Q: What does ML-r²SCAN with HSE06 band edges give for Si on As's site in Zr4As2O13 in C2 (remark: further charges may be stable)?
A: The transition level above valence band (0/-1) is 1.09 eV.

Q: What does ML-r²SCAN+rVV10 give for the LaScO<sub>3</sub> (302) surface in Pnma?
A: The ionization energy is 5.98 eV.